Output of a DFT surrogate (not simulated directly)

compound & space group & method & predicted band gap [eV] \\
\hline
Sr$_{23}$Ni$_{24}$TiO$_{72}$ & P1 & ML-HSE06 & 2.60 \\
C$_{8}$H$_{9}$NO$_{9}$Zn & P-1 & ML-HSE06 & 3.74 \\
RhPd$_{4}$ZnCd$_{4}$ & R3m & ML-HSE06+D3 & 0.00 \\
CuZr$_{3}$O$_{8}$ & C2/m & ML-HSE06 & 1.66 \\
Ra4AcBiMo2O12 & P-1 & ML-HSE06 & 1.44 \\
Ba$_{2}$Cu$_{3}$ScO$_{6}$ & Fmm2 & ML-HSE06 & 2.49 \\
SrV2O6 & Pnma & ML-HSE06 & 4.27 \\
PbMnF$_{6}$ & P-1 & ML-HSE06 & 3.07 \\
CsRbNaAs & P-3m1 & ML-HSE06 & 0.73 \\
Rb$_{2}$TiCl$_{4}$F$_{2}$ & C2/m & ML-HSE06 & 3.60 \\
BaMn(VO$_{4}$)$_{2}$ & P-3m1 & ML-HSE06 & 3.53 \\
Ba4P2O & I4/mmm & ML-GW (G₀W₀@r2SCAN) & 1.59 \\
BaAl$_{2}$O$_{4}$ & P6$_{3}$ & ML-HSE06 & 5.81 \\
K$_{2}$InCuCl$_{6}$ & Fm-3m & ML-HSE06 & 1.20 \\
BaTiSb(VO$_{4}$)$_{3}$ & R3c & ML-HSE06 & 3.53 \\
Zn$_{3}$PbO$_{2}$N$_{2}$ & Pmc2$_{1}$ & ML-HSE06 & 0.75 \\